Surrogate-model predictions

1. alpha-quartz SiO2 in P3221, vacancy of Si next to interstitial Cr: estimated DFT-HSE06 (remark: shallow levels aren't counted) transition level below conduction band (+1/0) 4.95 eV
2. anatase TiO<sub>2</sub> in I4<sub>1</sub>/amd, complex of aluminum replacing titanium and indium replacing titanium: ML-estimated DFT-HSE06 (remark: shallow levels aren't counted) transition level below conduction band (0/-2) 2.52 eV
3. baddeleyite-type HfO<sub>2</sub>, complex of sodium replacing hafnium and scandium replacing hafnium: ML-predicted DFT-HSE06 (remark: shallow levels aren't counted) transition level below conduction band (0/-1) 4.81 eV
4. theta-Al<sub>2</sub>O<sub>3</sub> in C2/m, complex of strontium replacing aluminum and zinc replacing aluminum: surrogate DFT-HSE06 (remark: shallow levels aren't counted) transition level below conduction band (+1/0) 5.93 eV
5. monoclinic ZrO2 in P21/c, vacancy of Zr next to interstitial Mn: estimated DFT-HSE06 (remark: shallow levels aren't counted) transition level below conduction band (+3/+2) 4.39 eV
6. cubic In<sub>2</sub>O<sub>3</sub>, complex of beryllium replacing indium and an oxygen self-interstitial: ML-DFT-HSE06 (remark: shallow levels aren't counted) transition level below conduction band (+2/+1) 2.11 eV
7. rutile GeO<sub>2</sub>, complex of lithium replacing germanium and interstitial nitrogen: ML-DFT-HSE06 (remark: shallow levels aren't counted) transition level below conduction band (-1/-2) 1.28 eV